These notes report only estimates from a machine-learned model of what the named methods would give, not calculations or measurements. Some random noise has been added.

The value we adopt for the ML-hybrid DFT (HSE06) Eb (energy cost of separating the pair) for neutral defects of a vacancy of B next to Mn on B's site in BN (F-43m) is 2.0 eV.
The segregation energy for the a-SrO/SiGe (001) interface with a substitutional Bi atom (remark: an idealized interface; a learned potential made the glass), according to ML-DFT (r2SCAN), is -0.10 eV.
Property: work of separation; system: the Ir (001)/Pd₂Si (0001) (Fe2P type) interface with C at a dose of 8.3e14 cm^-2 (remark: this method has passed no lab check, and failed one on pairs that react); ML-r2SCAN+rVV10 value: 2.23 J m⁻².
Modelling the Au_Si–La_Si complex in zinc blende GeSi (an ordered alloy) with ML-hybrid DFT (HSE06), one finds that the binding energy (positive if they attract) (between neutral defects) is 0.80 eV.
The value we adopt for the ML-DFT (r2SCAN) best-site segregation energy (interface minus semiconductor interior) of an extra Ta atom between lattice sites placed at the Hf₅Ga₃ (relaxed from COD 1523286)-on-SiGe (110) interface (remark: an idealized interface) is -2.6 eV.
The short answer is that the ML-r2SCAN+rVV10 relaxed adhesion energy (work per area to split the interface, minimized over which surface keeps the impurity) for a film of Pt (111) on Ni₂B (101) (CuAl2 type) with N at 5.2 atoms per nm² at the interface (remark: this method has passed no lab check, and failed one on pairs that react) is about 3.0 J m⁻².
For reference, the ML-DFT (r2SCAN) segregation energy (dopant energy at the best interface site minus that inside the semiconductor) for WGe₂ on Si (111) with Be occupying one Si site at the interface (remark: an idealized interface) is -1.6 eV.
What does ML-DFT (r2SCAN) give for the segregation energy (dopant energy at the best interface site minus that inside the semiconductor) of substitutional As in the interfacial region of ScCu (relaxed from COD 1523972)/Si (001) (remark: an idealized interface)? -0.6 eV.
For reference, the ML-hybrid DFT (HSE06) binding energy of the complex for neutral defects (isolated defects minus complex) for Ti on N's site next to interstitial Ru in Si2N2O (Cmc21) is 6.30 eV.
We report the ML-hybrid DFT (HSE06) binding energy for neutral pair from neutral constituents (energy cost of separating the pair) for the complex formed by an interstitial Li atom and a Ru atom occupying a Si lattice site (Li_i–Ru_Si) in zinc-blende SiGe (atomically ordered alloy) as about 1.1 eV.
The ML-hybrid DFT (HSE06) number for the binding energy (positive if they attract) (between neutral defects) of the (V_La + C_O) complex in A-lanthanum sesquioxide is 2.4 eV.
According to ML-DFT (r2SCAN), the minimum segregation energy (interface minus semiconductor interior, at the most favourable site) for an interstitial Al atom where ScGa (relaxed from COD 2310243) meets SiGe (001) (remark: an idealized interface) equals -1.15 eV.
If ML-DFT (r2SCAN) is used for the Ti₅Ge₃/SiGe (110) interface with one Sn atom in place of a host Si atom (remark: an idealized interface), the resulting dopant segregation energy (positive if the dopant prefers the semiconductor interior to every interface site) is about -0.24 eV.
For the binding energy of the complex (neutral pair from neutral constituents, positive if bound) of a complex of the Ta interstitial and the Na interstitial in α-stannous oxide, ML-hybrid DFT (HSE06) yields 0.3 eV.
